# Values estimated by a neural network

When As2 Li1 N7 P2 (Pmn2₁) is calculated with ML-DFT-r2SCAN, the estimated direct band gap is 3.3 eV.
We ran ML-DFT-HSE06 on Sr4FeIn3O10 (P21/c) and found that its estimated direct band gap is 3.2 eV.
We ran ML-r2SCAN+U on Au1 Cu1 O4 Rb2 (Imm2) and found that its estimated direct band gap is 1.5 eV.
We ran ML-r2SCAN+rVV10 on Al2CdGaGe17As5 (P21) and found that its estimated direct band gap is 0.5 eV.
When Ca1 Cu2 O7 Pb2 Ti1 (P2/m) is calculated with ML-DFT-HSE06, the estimated direct band gap is 2.6 eV.
We ran ML-DFT-HSE06 on UThN3H (P3m1) and found that its estimated direct band gap is 2.3 eV.
When C17H11N3 (P-1) is calculated with ML-DFT-HSE06, the estimated direct band gap is 2.7 eV.
When Cl4 S1 V2 (Pmmn) is calculated with ML-r2SCAN+U+rVV10, the estimated direct band gap is 1.0 eV.
We ran ML-DFT-HSE06 on NaLi2Fe2Se2O8 (Pnma) and found that its estimated direct band gap is 3.0 eV.
We ran ML-r2SCAN+rVV10 on Cs2LiEuCl6 (Fm-3m) and found that its estimated direct band gap is 0.4 eV.
We ran ML-DFT-HSE06 on Al2 Br6 La1 P1 (P31c) and found that its estimated direct band gap is 3.9 eV.
We ran ML-r2SCANh on Ga4 K2 Se13 Sn2 (R3̄m) and found that its estimated direct band gap is 1.8 eV.
When Li1 Nb1 O13 P4 (P1) is calculated with ML-DFT-r2SCAN, the estimated direct band gap is 3.3 eV.
We ran ML-DFT-HSE06 on Rb6Sn2Ge4S9 (C222) and found that its estimated direct band gap is 2.3 eV.
We ran ML-DFT-r2SCAN on C2 La1 Rb1 S6 (C2/c) and found that its estimated direct band gap is 2.6 eV.
We ran ML-DFT-HSE06 on Br8 Li2 Pa1 Pb1 (P1̄) and found that its estimated direct band gap is 3.1 eV.
When Al2 Ca2 Ge1 O7 (P2₁) is calculated with ML-DFT-r2SCAN, the estimated direct band gap is 4.7 eV.
When Ba3 Be1 Nb8 O24 (P1) is calculated with ML-DFT-HSE06, the estimated direct band gap is 4.0 eV.
When Cr3 Cs1 S8 (Pnma) is calculated with ML-DFT-HSE06, the estimated direct band gap is 1.9 eV.
When CsCr(SO4)2 (P-3) is calculated with ML-r2SCAN+U, the estimated direct band gap is 3.5 eV.
We ran ML-DFT-HSE06 on As7 Ge6 P1 (C2) and found that its estimated direct band gap is 1.2 eV.
When C1 Cs2 O3 (P321) is calculated with ML-r2SCAN+rVV10, the estimated direct band gap is 3.9 eV.
We ran ML-DFT-r2SCAN on Cd1 K1 P1 (P6₃/mmc) and found that its estimated direct band gap is 0.6 eV.
We ran ML-r2SCANh on YBO3 (P63cm) and found that its estimated direct band gap is 6.1 eV.